# Estimates from a network trained on simulations for known or invented materials (not simulated directly)

When cubic NaF (100) on rhombohedral Ba$_{3}$As$_{2}$O$_{8}$ (0001) is calculated with ML-r2SCAN+rVV10 with HSE06 band edges, the VBO (NaF relative to Ba$_{3}$As$_{2}$O$_{8}$) is -2.1 eV.